Task: estimate the ML-r2SCAN result for Sn$_{2}$As$_{2}$O$_{5}$ (space group Ccc2, orthorhombic) (absolute temperature 300 K).
Answer: κ$_{L}$ along c 1.43 W/m-K

Q: What does ML-r2SCAN give for Na$_{14}$Pd$_{2}$O$_{9}$ (space group P$\bar{3}$, trigonal) (absolute temperature 300 K)?
A: The κ$_{L}$ along c is 2.40 W/m-K.